These calculated values have been blurred a little, so none is exact

The nearest-neighbour configuration of the Ti-on-Hf substitution and the Si_Hf substitutional defect in monoclinic HfO2 [P21/c] was studied in approximate HSE06 (remark: the host may rearrange around Si_Hf–Ti_Hf(+2)), where its transition level above valence band (+2/+1) equals 0.24 eV.